Machine-learning estimates for real and hypothetical materials (not calculations).

Calculations on I4/mmm TiAl3(112) on P42/mnm GeO2(100) with ML-r²SCAN+rVV10 with HSE06 band edges (remark: this method failed a lab check) yield a p-type SBH of 3.7 eV. With ML-r²SCAN + SOC, we obtain for Lu(CN2)F [P21/m, No. 11] a valence-band spin-splitting strength α_v of 0.000 eV Å. With ML-OFR2, we obtain for the Cd-Co compound Cd3Co [P63/mmc, No. 194] a net magnetization of 0.00 Bohr magnetons per atom. With ML-r2SCAN meta-GGA, we obtain for Ba4Zn7Ni2Pd [P-6m2] a ρλ product along the least favorable axis of 34 ×10⁻¹⁶ Ω m². With ML-r2SCAN meta-GGA, we obtain for the Ti-Pd-Pt-Cu compound TiPdPtCu [I-4m2, No. 119] an atomisation energy per atom including spin-orbit effects of 5.2 eV atom⁻¹. With ML-HSE06 + SOC, we obtain for the junction between Hg0.1875Zn0.625Cd0.1875S0.4375Se0.5625 and InP, (001) orientation, at the in-plane lattice constant of GaAs a predicted band gap of InP of 1.4 eV. Calculations on Ba3Ag3Al8 [Immm] with ML-r2SCAN meta-GGA yield a hyperbolic bandwidth of 0.00 eV. Calculations on interstitial H in PbTiI6 [P-3m1] with ML-r²SCAN+rVV10, against HSE06's band edges yield a deepest defect level measured from the nearest band edge of 0.8 eV.